Neural-network predictions for known or invented materials

At the ML-r2SCAN level, a (101)-oriented surface of SnCuZr (Pnma) shows a work function of 4.32 eV. According to ML-r2SCAN, AgRuLa₂ (Amm2) has an estimated band gap of 0.00 eV. According to ML-r2SCAN, Rh₄Zr₃Si₄ (Immm) has a plasma frequency of 3.27 eV. According to ML-r2SCAN+rVV10 with HSE06 band edges, a Ti (0001)/CaGe₂O₅ (100) Schottky contact (remark: this method failed a lab check) has an electron barrier of 0.65 eV. According to ML-r2SCAN, CuSr₂Te₃ (P1) has an estimated band gap of 0.00 eV. At the ML-r2SCAN+rVV10 level, Ga₅Te₃S₇ (Cm) shows an energy of formation of -0.56 eV/atom. According to ML-r2SCAN, a (100)-oriented surface of Ni₆SiAs (Cmcm) has a work function of 4.78 eV. At the ML-r2SCAN+rVV10 level, Fm-3m Pt(100) on R-3m RbLaSe2(10-14) (remark: this method failed a lab check) shows a work of separation of 1.72 J/m².